# Learned estimates of DFT results for known or invented materials

With ML-r2SCAN, we obtain for monoclinic Au<sub>4</sub>Cu<sub>4</sub>Mg<sub>4</sub>Y<sub>3</sub>Ca<sub>3</sub> (C2/m) an elastic constant (C33) of 85 GPa. With ML-r2SCAN, we obtain for tetragonal ZnPdMg<sub>2</sub> (P4/mmm) an absorption of a small sphere in water (400 to 700 nm) of 15 μm²/μm³. Calculations on rhombohedral Sr<sub>2</sub>SeS(01-12) surface (R-3m) with ML-r²SCAN+rVV10 yield a filled surface states above valence top of 0.19 eV. Calculations on cubic Fe<sub>3</sub>Th<sub>2</sub>Si<sub>4</sub> (P-43m) with ML-r2SCAN yield a spin polarisation at Fermi level of -9 %. Calculations on Fe3Co5Pd5Ru2Pt5 (P1) with ML-r2SCAN yield a highest plasma frequency of 4.0 eV. With ML-r²SCAN+rVV10, we obtain for monoclinic C<sub>5</sub>H<sub>9</sub>Cl<sub>2</sub>O<sub>3</sub>V (C2/c) an estimated least direct gap of 2.1 eV. With ML-r2SCAN, we obtain for Zr4Ti3ZnAu2C3 (P1) a reflectance (633 nm) of 49 %. Calculations on Hf4MnC2Bi (P-6m2, no. 187) with ML-r2SCAN yield a states at Fermi level with spin-orbit coupling of 0.42 per eV per atom.